Pt3CuAu2 (P-3m1); ML-r2SCAN+rVV10; bulk modulus B: 222 GPa
Ca3Hg9Se6Cl2F6 (C2); ML-r2SCAN; bulk modulus B: 33 GPa